Surrogate-model predictions

Formula; Symmetry; Case; Functional; Remark; Result
silicon carbide; F-43m, no. 216; vanadium hopping between interstitial positions, 3C, q = +2; surrogate HSE06; -; migration barrier 2.86 eV
monoclinic HfO2; P21/c; vacancy of O next to interstitial Cu; surrogate HSE06; shallow levels aren't counted; trap level Et − Ev (3+/4+) 1.53 eV
alpha-alumina; R-3c, no. 167; Br_O–V_Al pair; ML-predicted HSE06; shallow levels aren't counted; trap level Et − Ev (3+/4+) 0.31 eV
baddeleyite (zirconia); -; La_Zr–Ni_Zr pair; ML-predicted HSE06; -; binding energy of the complex for La_Zr^0 + Ni_Zr^0 ⇌ (La_Zr–Ni_Zr)^0 (positive means attraction) 1.23 eV
c-silicon; -; Mg_Si–Li_i pair; ML-HSE06; shallow levels aren't counted; trap level Et − Ev (0/1+) 0.12 eV
beta-gallium oxide; C2/m, no. 12; Be_Ga–P_Ga pair; surrogate HSE06; shallow levels aren't counted; trap level Et − Ev (1-/1+) 4.06 eV
h-boron nitride; P63/mmc, no. 194; Ga_B–In_B pair; ML-HSE06; -; binding energy of the complex for Ga_B^1- + In_B^1- ⇌ (Ga_B–In_B)^2- (positive means attraction) 0.51 eV
wurtzite gallium nitride; P63mc, no. 186; Re_Ga–Ga_i pair; ML-HSE06; shallow levels aren't counted; trap level Et − Ev (2+/3+) 1.07 eV